Machine-learning estimates for known or invented materials (not simulated directly):

ML-r²SCAN+rVV10 run on monolayer MoSe2 on RuAl(110) finished: unrelaxed separation energy per unit area = 1.36 J/m2
ML-r²SCAN+rVV10 run on 1L ZrSe2/Bi(0001) interface finished: unrelaxed separation energy per unit area = 0.33 J/m2
ML-r²SCAN+rVV10 run on 1L MoSSe (Se side down)/CoSi2(111) interface finished: unrelaxed separation energy per unit area = 0.39 J/m2
ML-r²SCAN+rVV10 run on 1L GaTe/Fe(110) interface finished: unrelaxed separation energy per unit area = 1.20 J/m2
ML-r²SCAN+rVV10 run on 1L SnSe/Mo(111) interface finished: unrelaxed separation energy per unit area = 3.84 J/m2
ML-r²SCAN+rVV10 run on 1L Sb2Te3/WSi2(110) interface finished: unrelaxed separation energy per unit area = 1.38 J/m2
ML-r²SCAN+rVV10 run on monolayer BiOCl on CoSi2(110) finished: unrelaxed separation energy per unit area = 0.27 J/m2
ML-r²SCAN+rVV10 run on 1L ZrNCl/IrTe2 interface finished: unrelaxed separation energy per unit area = 0.22 J/m2
ML-r²SCAN+rVV10 run on 1L h-BN/PtTe interface finished: unrelaxed separation energy per unit area = 0.26 J/m2
ML-r²SCAN+rVV10 run on 1L α-In2Se3 (octahedral In down)/Ti(10-11) interface finished: unrelaxed separation energy per unit area = 6.54 J/m2
ML-r²SCAN+rVV10 run on monolayer ZrS3 on CoSi2(111) finished: unrelaxed separation energy per unit area = 0.32 J/m2
ML-r²SCAN+rVV10 run on 1L SnO/MoSi2(110) interface finished: unrelaxed separation energy per unit area = 1.30 J/m2
ML-r²SCAN+rVV10 run on 1L MoSe2/RuO2(110) interface finished: unrelaxed separation energy per unit area = 0.42 J/m2
ML-r²SCAN+rVV10 run on 1L SnSe2/PtTe2 interface finished: unrelaxed separation energy per unit area = 0.31 J/m2
ML-r²SCAN+rVV10 run on monolayer phosphorene on VSe2 finished: unrelaxed separation energy per unit area = 0.32 J/m2
ML-r²SCAN+rVV10 run on monolayer GaTe on PtTe2 finished: unrelaxed separation energy per unit area = 0.24 J/m2
ML-r²SCAN+rVV10 run on 1L ZrS3/Au(110) interface finished: unrelaxed separation energy per unit area = 0.71 J/m2
ML-r²SCAN+rVV10 run on monolayer SnSe on CoSi2(111) finished: unrelaxed separation energy per unit area = 0.94 J/m2
ML-r²SCAN+rVV10 run on 1L GaS/Td-WTe2 interface finished: unrelaxed separation energy per unit area = 0.24 J/m2
ML-r²SCAN+rVV10 run on 1L ZrNCl/Pb(111) interface finished: unrelaxed separation energy per unit area = 0.33 J/m2
ML-r²SCAN+rVV10 run on monolayer HfSe2 on TiS2 finished: unrelaxed separation energy per unit area = 0.24 J/m2
ML-r²SCAN+rVV10 run on 1L WSSe (Se side down)/ZrSiS interface finished: unrelaxed separation energy per unit area = 0.30 J/m2
ML-r²SCAN+rVV10 run on monolayer SnS2 on Ti2CCl2 finished: unrelaxed separation energy per unit area = 0.23 J/m2
ML-r²SCAN+rVV10 run on 1L MoSe2/Cu3Au(111) interface finished: unrelaxed separation energy per unit area = 0.79 J/m2
ML-r²SCAN+rVV10 run on monolayer PdSe2 on Ga(010) finished: unrelaxed separation energy per unit area = 2.38 J/m2
ML-r²SCAN+rVV10 run on monolayer MoSe2 on NbS2 finished: unrelaxed separation energy per unit area = 0.36 J/m2
ML-r²SCAN+rVV10 run on 1L α-In2Se3 (octahedral In down)/PtTe interface finished: unrelaxed separation energy per unit area = 0.36 J/m2
ML-r²SCAN+rVV10 run on 1L MoSSe (Se side down)/Ga(010) interface finished: unrelaxed separation energy per unit area = 0.38 J/m2
ML-r²SCAN+rVV10 run on 1L HfSe2/TiN(110) interface finished: unrelaxed separation energy per unit area = 1.35 J/m2
ML-r²SCAN+rVV10 run on 1L ZrSe3/VSe2 interface finished: unrelaxed separation energy per unit area = 0.30 J/m2
ML-r²SCAN+rVV10 run on 1L WSSe (Se side down)/Ti3C2Cl2 interface finished: unrelaxed separation energy per unit area = 0.29 J/m2
ML-r²SCAN+rVV10 run on 1L Bi2Se3/IrTe2 interface finished: unrelaxed separation energy per unit area = 0.29 J/m2